Calculated results with some random noise added

We ran approximate r2SCAN on S_i carrying total charge -2 in wurtzite AlN (remark: r2SCAN's barrier changed by +0.35 eV from the smaller supercell to the larger, so it may not be converged in the cell's size) and found that its migration barrier (within the (0 0 1) plane) is 0.97 eV.
We ran approximate r2SCAN on Ti_i in the +1 charge state in WS2 (bulk 2H, unpaired electrons: 3) and found that its diffusion barrier (within the (0 0 1) plane) is 0.41 eV.
We ran approximate r2SCAN on Zn interstitial with charge 0 in Y2O3 (space group Ia-3) (bixbyite) (remark: In r2SCAN a form with the displaced host atom further from the guest, or the host further rearranged, lies up to 0.4 eV below the lowest compact form) and found that its migration barrier (in all three dimensions) is 0.5 eV.
When interstitially diffusing P [+1] in zinc-blende BAs is calculated with approximate HSE06, the activation energy for migration (in all three dimensions) is 1.49 eV.
When the vanadium–vacancy pair moving on the gold sublattice in Au is calculated with approximate r2SCAN, the 3D migration energy barrier Em is 1.35 eV.
We ran approximate r2SCAN on In migration by the vacancy mechanism in GeO2 (space group P42/mnm) (rutile, on Ge's site, paired with a vacancy of Ge, charge -5) (remark: The guest and the vacancy have formal charges of one sign, so they may repel, and be kept together only by the definition) and found that its migration barrier (along [1 -1 0]) is 2.1 eV.
We ran approximate r2SCAN on the +2 state of the interstitial Mn atom in CdTe (space group F-43m) (zinc-blende, unpaired electrons: 5) (remark: The lowest form's or the saddle's largest moves, in the smaller cell and then in HSE06, add up to over 0.8 Å, so HSE06's value is less sure) and found that its migration enthalpy (in all three dimensions) is 0.95 eV.
We ran approximate HSE06 on mobile interstitial Ga [+3] in ZrSiO4 (space group I41/amd) (zircon-type) and found that its hopping barrier for long-range diffusion (along [0 0 1]) is 1.19 eV.
When Se on Si moving with a neighbouring V_Si, q = 0 in Si (space group Fd-3m) (diamond-cubic, unpaired electrons: 2) is calculated with approximate r2SCAN (remark: If the spin changes on the way, to 0 unpaired electrons, the barrier in r2SCAN could be as low as 2.00 eV; If the spin changes on the way, to 0 unpaired electrons, the barrier in HSE06 could be as low as 2.01 eV), the migration enthalpy (in all three dimensions) is 2.51 eV.
When S_i in charge state 0 in Ge (diamond-cubic) is calculated with approximate r2SCAN, the activation energy for migration (in all three dimensions) is 1.5 eV.
When the interstitial Ge atom, q = +2 in WSe2 (space group P63/mmc) (bulk 2H) is calculated with approximate r2SCAN (remark: r2SCAN's barrier changed by -0.14 eV from the smaller supercell to the larger, so it may not be converged in the cell's size), the rate-limiting migration barrier (within the (0 0 1) plane) is 1.03 eV.
When the Al_Nb-V_Nb pair in Nb (bcc) is calculated with approximate r2SCAN, the migration barrier (in all three dimensions) is 0.8 eV.